Learned estimates of DFT results for materials that may not exist (not first-principles results).

Task: estimate the ML-r2SCAN result for hexagonal Sc6V6ZnBi2Rh6 (space group P-62m).
Answer: maximum integrated spin magnetization within an atomic sphere 1.57 μ_B

Task: estimate the ML-r2SCAN result for rhombohedral Sr2AlIr3O12 (space group R-3m).
Answer: maximum integrated spin magnetization within an atomic sphere 0.73 μ_B

Task: estimate the ML-r2SCAN result for manganese dicyanamide (MnC4N6).
Answer: maximum integrated spin magnetization within an atomic sphere 4.22 μ_B

Q: What does ML-r2SCAN give for tetragonal Ba2CoN2 (space group I4/mmm)?
A: The maximum integrated spin magnetization within an atomic sphere is 1.95 μ_B.

Q: What does ML-r2SCAN give for Nb3In3Si2Ni8 (space group C2/m)?
A: The maximum integrated spin magnetization within an atomic sphere is 0.38 μ_B.

Q: What does ML-r2SCAN give for cubic Mg4Ni7Ge6 (space group Im-3m)?
A: The maximum integrated spin magnetization within an atomic sphere is 0.27 μ_B.

Task: estimate the ML-r2SCAN result for Li3MoPt16Rh2W3 (space group P4/mmm).
Answer: maximum integrated spin magnetization within an atomic sphere 0.62 μ_B

Task: estimate the ML-r2SCAN result for CaLaMgRuO6 (space group Pc).
Answer: maximum integrated spin magnetization within an atomic sphere 1.52 μ_B

Task: estimate the ML-r2SCAN result for orthorhombic MgRe4Si2 (space group Cmmm).
Answer: maximum integrated spin magnetization within an atomic sphere 0.36 μ_B

Task: estimate the ML-r2SCAN+U result for orthorhombic Mn2Ti2O7 (space group Cmcm).
Answer: maximum integrated spin magnetization within an atomic sphere 3.34 μ_B

Task: estimate the ML-r2SCAN result for tetragonal La3Y3Fe2Ge6 (space group P4/nmm).
Answer: maximum integrated spin magnetization within an atomic sphere 2.83 μ_B

Task: estimate the ML-r2SCAN result for Ca2Ni6P5 (space group I4/mmm).
Answer: maximum integrated spin magnetization within an atomic sphere 0.38 μ_B

Task: estimate the ML-r2SCAN+U result for triclinic ZnMnP2O7 (space group P-1).
Answer: maximum integrated spin magnetization within an atomic sphere 4.27 μ_B

Task: estimate the ML-r2SCAN result for tetragonal TiMnAg5 (space group P4/mmm).
Answer: maximum integrated spin magnetization within an atomic sphere 4.10 μ_B

Task: estimate the ML-r2SCAN+U+rVV10 result for CuHF3 (space group P21/c).
Answer: maximum integrated spin magnetization within an atomic sphere 0.77 μ_B

Task: estimate the ML-r2SCAN+rVV10 result for Hf2VTe4 (space group C2/m).
Answer: maximum integrated spin magnetization within an atomic sphere 2.34 μ_B

Q: What does ML-r2SCAN+U give for triclinic CuAl2GeO6 (space group P1)?
A: The maximum integrated spin magnetization within an atomic sphere is 0.74 μ_B.

Task: estimate the ML-r2SCAN+U result for KNaMn2S2O2 (space group R3m).
Answer: maximum integrated spin magnetization within an atomic sphere 3.58 μ_B

Task: estimate the ML-r2SCAN+U result for triclinic Al2Fe2Ge3Mo3Pb3O21 (space group P-1).
Answer: maximum integrated spin magnetization within an atomic sphere 3.57 μ_B

Task: estimate the ML-r2SCAN result for rhombohedral HfVZn2 (space group R3m).
Answer: maximum integrated spin magnetization within an atomic sphere 1.82 μ_B

Task: estimate the ML-r2SCAN result for trigonal Ta3Mn2Ga3 (space group P-3m1).
Answer: maximum integrated spin magnetization within an atomic sphere 2.98 μ_B

Task: estimate the ML-r2SCAN result for monoclinic VCu6Au2 (space group C2/m).
Answer: maximum integrated spin magnetization within an atomic sphere 1.92 μ_B

Q: What does ML-r2SCAN+U give for monoclinic Pt2VO6 (space group C2/m)?
A: The maximum integrated spin magnetization within an atomic sphere is 0.88 μ_B.

Task: estimate the ML-r2SCAN result for monoclinic La3Sc3Co2 (space group C2/m).
Answer: maximum integrated spin magnetization within an atomic sphere 0.33 μ_B